Estimates, from a fitted model

For each compound: ML-estimated band-gap energy [electron-volts]; ML-estimated compression modulus [GPa]; ML-estimated rigidity modulus [GPa]; ML-estimated atomic volume [Å³]
Pd0.1Sn0.9Br2 is 2.6 18.1 7.6 31
Ca9SrSi5 is 1.3 40.6 25 29
CuCs2ICl3 is 1.9 14.1 5.7 35
K6Nb3.29Ta0.71S25 is 2.0 19.3 11 25
LuYO3 is 5.9 158 78 14.0
Tb0.02Dy1.98S3 is 2.7 87 40 22
Cd0.82Fe0.18Se (F-43m) is 1.7 53 16 27
Bi3BrO3.85S0.15 is 2.6 39.9 21 19.2